{"formula": "CoYC₂", "sg": "P4/nmm, #129", "xc": "ML-r2SCAN", "electrical resistivity at 300 K [μΩ cm]": 18.7}
{"formula": "Fe₇Pt", "sg": "P4̄c2, #116", "xc": "ML-r2SCAN", "electrical resistivity at 300 K [μΩ cm]": 9.7}
{"formula": "GaY₄S₂", "sg": "Cmcm, #63", "xc": "ML-r2SCAN", "electrical resistivity at 300 K [μΩ cm]": 99}
{"formula": "Ba₂Sb₂AsPd₆Au", "sg": "Cmmm, #65", "xc": "ML-PBEsol with spin–orbit coupling", "electrical resistivity at 300 K [μΩ cm]": 45.3}
{"formula": "Hf₇B₆CN₂", "sg": "Cmmm, #65", "xc": "ML-r2SCAN", "electrical resistivity at 300 K [μΩ cm]": 24.3}
{"formula": "HgPd₂", "sg": "P3̄m1, #164", "xc": "ML-r2SCAN", "electrical resistivity at 300 K [μΩ cm]": 6.6}
{"formula": "LuTe₆Sn₆", "sg": "P6/mmm, #191", "xc": "ML-PBEsol with spin–orbit coupling", "electrical resistivity at 300 K [μΩ cm]": 81}
{"formula": "Mn2FeGe", "sg": "Fm-3m", "xc": "ML-PBEsol", "electrical resistivity at 300 K [μΩ cm]": 60}
{"formula": "PtTh₃Si₄", "sg": "P2₁/m, #11", "xc": "ML-r2SCAN", "electrical resistivity at 300 K [μΩ cm]": 62}
{"formula": "Hf₄S₅", "sg": "I4/mmm, #139", "xc": "ML-r2SCAN", "electrical resistivity at 300 K [μΩ cm]": 55}
{"formula": "Cu₂Mn₂Yb", "sg": "I4/mmm, #139", "xc": "ML-PBEsol", "electrical resistivity at 300 K [μΩ cm]": 30.7}
{"formula": "Pt₂Zn₃", "sg": "P4/mmm, #123", "xc": "ML-PBEsol", "electrical resistivity at 300 K [μΩ cm]": 6.0}